Surrogate-model predictions

surrogate HSE06 predicts that Zr on Hf's site next to interstitial Fe in HfO2 [Pca21] (remark: shallow levels aren't counted) has a (2+/+) thermodynamic transition level above the valence band edge of 2.65 eV.